These calculated values have been blurred a little, so none is exact.

When bromine interstitial migration in lanthanum aluminium oxide (R$\bar{3}$c, No. 167, rhombohedral, q = +1) is treated with approximate r2SCAN meta-GGA, the barrier to long-range migration in three dimensions is 1.8 eV.
Method: approximate r2SCAN meta-GGA; property: grain boundary segregation free energy; structure: Li-doped Pd at 800 K; value: 0.0 eV.
Approximate HSE06 hybrid DFT predicts the complex binding energy (neutral defects, positive means attraction) for Si on In's site next to Si on In's site in CuAu-I ordered InGaAs2 (P-4m2, an ordered alloy) to be -1.1 eV.
Approximate r2SCAN meta-GGA predicts the segregation energy E$_{seg}$ from the In$_{0.5}$Ga$_{0.5}$As interior for N substituting for As or P at the In$_{0.5}$Ga$_{0.5}$As/InP(001) interface (0.72×10¹⁴ cm⁻²) to be about -0.1 eV.
At the approximate r2SCAN meta-GGA level, the migration barrier height along [0 1 0] for Cl migration by the interstitial mechanism in Al2O3 (C2/m, θ-phase, charge +1) is 0.29 eV.
For a system consisting of P substituting for Si in atomic layer 1 of the interface between amorphous Ti$_{0.50}$(Si,Ge)0.50 and Si$_{0.5}$Ge$_{0.5}$ (site 1, coordinated by 2 Ti and 3 Si, sample 16), the approximate r2SCAN (VASP, relaxed) segregation energy relative to the bulk is about -1.2 eV.
Note that the approximate r2SCAN meta-GGA lowest energy found relative to the nearest-neighbour configuration for defects 3.85 Å apart in charge state -2 for Mg on Al's site next to Mg on Al's site in alpha-Al2O3 (R-3c) is about -0.20 eV.
The value we adopt for the approximate r2SCAN meta-GGA barrier to long-range migration in three dimensions of bromine interstitial migration in zinc monoselenide (q = -1) is 0.3 eV.
The entry for C in place of Ge or Si at the interface of Ge on Si(001) (1.69×10¹⁴ per cm²) records the approximate HSE06 hybrid DFT impurity energy in bulk germanium relative to bulk silicon as 0.3 eV.
In the case of the (Nb$_{Mo}$–V$_{S}$) defect complex in 2H-moly disulfide (P6$_{3}$/mmc, No. 194), the lowest energy found relative to the nearest-neighbour configuration for defects 3.98 Å apart in charge state -1 from approximate r2SCAN meta-GGA is 0.1 eV.
